Calculated results with some random noise added

ZnS in F-43m, calcium interstitial migration, zinc-blende, charge state +2 | approximate DFT (r2SCAN) | migration barrier (in all three dimensions): 0.85 eV
beta-Si3N4 in P63/m, interstitial H next to interstitial H | approximate hybrid DFT (HSE06) | transition level above valence band (+2/0): 1.73 eV
In2O3 in Ia-3, tin interstitial migration, bixbyite, charge state +4 | approximate DFT (r2SCAN) (remark: In r2SCAN a form with the displaced host atom further from the guest, or the host further rearranged, lies up to 0.9 eV below the lowest compact form; The r2SCAN search in 320 sites also met a path whose top is at only about 1.4 eV; The lowest form's or the saddle's largest moves, in the smaller cell and then in HSE06, add up to over 0.8 Å, so HSE06's value is less sure) | migration barrier (in all three dimensions): 1.53 eV
4H-SiC, gallium-sulfur pair (GaSi–SC) | approximate hybrid DFT (HSE06) (remark: at or just beyond a band edge in HSE06) | transition level above valence band (0/-1): 2.64 eV
ZnO in P63mc, zirconium interstitial migration, wurtzite, charge state +4 | approximate DFT (r2SCAN) (remark: In r2SCAN another form that isn't compact lies up to 0.4 eV below the one that the barrier counts from) | migration barrier (within the (0 0 1) plane): 1.25 eV
2H-MoS2 in P63/mmc, vacancy of Mo next to interstitial H | approximate hybrid DFT (HSE06) | binding energy (positive if they attract) (v_Mo(-2) + H_i(+1) → v_Mo–H_i(-1)): 2.54 eV
w-AlN, aluminum–nitrogen divacancy (VAl–VN) | approximate hybrid DFT (HSE06) (remark: v_Al can rearrange into a lower defect) | binding energy (positive if they attract) (v_Al(-2) + v_N(+1) → v_Al–v_N(-1)): 2.86 eV
hexagonal GeO2, fluorine-phosphorus pair (FO–PGe) | approximate hybrid DFT (HSE06) (remark: F_O–P_Ge(0) has rearranged away from the named sites) | transition level above valence band (+2/0): 3.46 eV